# Learned estimates of DFT results for materials that may not exist

| formula | symmetry | case | theory | remark | result |
|---|---|---|---|---|---|
| Y<sub>2</sub>P<sub>4</sub>O<sub>13</sub> (310) surface | C222<sub>1</sub>, No. 20 | from the bulk band edges | ML-r2SCAN+rVV10 | - | ionization potential 8.5 eV |
| 1L-HfS<sub>2</sub>/Zn(10-10) | - | - | ML-r2SCAN+rVV10 | - | unrelaxed work of adhesion 0.4 J/m² |
| Ta<sub>6</sub>CrInTe<sub>12</sub> (110) surface | P-42<sub>1</sub>m, No. 113 | - | ML-r2SCAN+rVV10 | - | work function Φ 4.5 eV |
| Hf5Si3Pb7C3 | P21/m | (11-2) surface | an ML model of the study of adsorption in HSE06 (starting from r2SCAN's structures) | - | E<sub>ads</sub> of CO (HSE06) -0.9 eV |
| glassy gallium-arsenic-selenium-sulfur (16 at.% Ga, 26 at.% As, 8 at.% Se and 50 at.% S) | - | - | ML-r2SCAN+D3 | a learned potential made the glass | ΔE<sub>f</sub> -0.3 eV per atom |
| R-3m As(0001) on I-42d CdGeAs2(100) | - | - | ML-r2SCAN+rVV10 | this method failed a lab check | separation work 0.4 J/m² |
| amorphous As39Si14S47 | - | - | ML-r2SCAN+D3 | a learned potential made the glass | ΔE<sub>f</sub> -0.2 eV per atom |
| ScMo<sub>2</sub>InN | P4/mmm, No. 123 | - | ML-r2SCAN | - | estimated band-gap energy 0.0 eV |